These calculated values have been blurred a little, so none is exact.

The approximate r2SCAN with hybrid band edges value of the hole barrier for the a-Y0.7La0.3O0.91N0.39–gallium nitride interface (remark: a learned potential made the glass) is about -0.93 eV.
Based on approximate r2SCAN meta-GGA, the lowest energy found relative to the nearest pair (charge 0, 4.0 Å apart) for the (Al_Si–F_O) defect complex in sinoite (disilicon dinitride oxide) is estimated at 0.9 eV.
At the approximate r2SCAN meta-GGA level, the binding energy (positive if they attract) (Al_Zr(-1) + H_i(+1) → Al_Zr–H_i(0)) for the (Al_Zr–H_i) defect complex in HZO (HfZrO4) (Pc, No. 7, ordered alloy phase) is about 1.05 eV.
Question: For the (N_O–Va_In) defect complex in IGZO (InGaZnO4) (P2/m, No. 10, ordered alloy phase), what is the metastable transition level below conduction band (0/-1) in approximate HSE06 hybrid DFT? Answer: about 0.0 eV.
With approximate HSE06 hybrid DFT, the transition level above valence band (-1/-2) for the (Zn_Ga–Va_Ga) defect complex in CuAu-I ordered InGaAs2 (ordered alloy phase) (remark: Zn_Ga–v_Ga(-1) can rearrange into a lower defect; Zn_Ga–v_Ga(-2) is lower with its parts further apart; the host may rearrange around Zn_Ga–v_Ga(-2); Zn_Ga–v_Ga can rearrange into a lower defect) is about 0.4 eV.
Result for the (Ge_C–P_C) defect complex in cubic diamond (carbon), approximate r2SCAN meta-GGA level, transition level above valence band (+1/0): 4.05 eV.
Using approximate r2SCAN+rVV10 with HSE06 band edges, we find that the electron barrier for a Nb3B4(001) contact to zinc selenide (110) (remark: this method failed a lab check: a barrier's change between two metals on one substrate) is about 1.0 eV.
Estimated electron barrier from the lower sheet into the upper for 1L-lanthanum oxychloride/1L-tungsten diselenide (approximate r2SCAN+rVV10 with HSE06 band edges): 1.9 eV.
Density functional theory with approximate r2SCAN meta-GGA puts the binding energy (positive if they attract) (Ge_Zr(0) + Si_Zr(0) → Ge_Zr–Si_Zr(0)) for the (Ge_Zr–Si_Zr) defect complex in baddeleyite (zirconium dioxide) at 0.18 eV.
In the approximate HSE06+SOC description of the junction between AlAsP (P content 87.5%) and GaAsP (P content 56.25%) grown on GaAs0.375P0.625(001), the electron barrier from the first layer into the second is 0.64 eV.
We report the approximate r2SCAN meta-GGA energy relative to the main interface site (in place of Si, in the third atomic layer of Si) for Pb in place of Ge or Si at the interface of Ge on Si(001) (1.69×10¹⁴ per cm²) as about 0.0 eV.
The approximate HSE06+SOC value of the electron barrier from the first layer into the second for the junction between AlGaP (Al content 81.25%) and aluminum phosphide grown on AlP(110) is -0.2 eV.
The approximate r2SCAN+rVV10 with HSE06 band edges value of the hole barrier from the lower sheet into the upper for 1L-tungsten sulfoselenide/1L-PtSTe (remark: this method failed a lab check: barrier for holes) is 1.06 eV.
Density functional theory with approximate HSE06+SOC puts the electron barrier from the first layer into the second for the junction between GaAsP (P content 43.75%) and AlAsP (P content 93.75%) grown on AlAs0.25P0.75(110) at about -0.92 eV.
When the (F_O–Va_O) defect complex in sinoite (disilicon dinitride oxide) is treated with approximate HSE06 hybrid DFT, the metastable transition level below conduction band (+3/+2) is about 5.50 eV.
In the case of the (Sn_Si–N_i) defect complex in silicon (Si), the transition level below conduction band (0/-1) from approximate HSE06 hybrid DFT is about 0.4 eV.
With approximate r2SCAN+rVV10 with HSE06 band edges, the electron barrier from the lower sheet into the upper for 1L-magnesium chloride/1L-tin disulfide is 3.58 eV.
